Surrogate-model predictions

crystal & symmetry & system & theory & result \\
\hline
alpha-quartz SiO2 & P3221 & oxygen interstitial beside nitrogen at an oxygen site & ML-predicted HSE06 & reaction energy gain for N_O(+1) + O_i(0) → N_O–O_i(+1) 2.53 eV \\
wurtzite GaN & - & Sn_Ga-Ti_Ga complex & ML-predicted HSE06 & association energy for Sn_Ga(+1) + Ti_Ga(+1) → Sn_Ga–Ti_Ga(+2) -0.42 eV \\
β-Ga2O3 & - & Sb on Ga's site next to interstitial H & ML-estimated HSE06 & binding energy with the Fermi level at the host's own trapped hole's level -0.71 eV \\
monoclinic ZrO2 & - & substitutional W on the Zr site and substitutional Ca on the Zr site side by side & ML-predicted HSE06 & charge-conserving binding energy for Ca_Zr(0) + W_Zr(+2) + h⁺ → Ca_Zr–W_Zr(+3) 0.37 eV \\
monoclinic HfO2 & P21/c & Cd-on-Hf substitution and Sr at a site normally held by Hf side by side & ML-estimated HSE06 & equilibrium binding energy at the conduction band's bottom -0.66 eV \\
zinc-blende SiGe & F-43m & nearest-neighbour configuration of a single P atom replacing Si and one Ru atom in place of a host Ge atom, an ordered alloy & ML-predicted HSE06 & association energy for P_Si(+1) + Ru_Ge(+1) → P_Si–Ru_Ge(+2) -0.03 eV \\
alpha-Al2O3 & R-3c & Re_Al-Y_Al complex & ML-estimated HSE06 & binding energy of the pair in charge state -1 0.42 eV \\
3C-SiC & - & nearest-neighbour pair of Pt occupying one C site and P occupying one Si site & ML-predicted HSE06 & defect-pair binding energy for P_Si(+1) + Pt_C(0) → P_Si–Pt_C(+1) 0.84 eV \\
InGaZnO4 & P2/m & Si-on-Zn substitution directly beside Nb substituting for Zn, an ordered alloy & ML-predicted HSE06 & E_B (neutral) -0.39 eV \\
HfZrO4 & Pc & Sb_Hf substitutional defect as a nearest neighbour of a single Ta atom replacing Hf, an ordered alloy & ML-HSE06 & fixed-charge binding energy (q = 0) 0.27 eV \\
silicon & - & extra Na atom between lattice sites in the first coordination shell of Sb on the Si sublattice & ML-estimated HSE06 & binding energy (positive if they attract) (Sb_Si(+1) + Na_i(+1) + 2 e⁻ → Sb_Si–Na_i(0)) -0.05 eV \\
zinc-blende GaAs & F-43m & Mg_Ga-Cu_i pair & ML-estimated HSE06 & association energy for Mg_Ga(-1) + Cu_i(+1) → Mg_Ga–Cu_i(0) 0.5 eV \\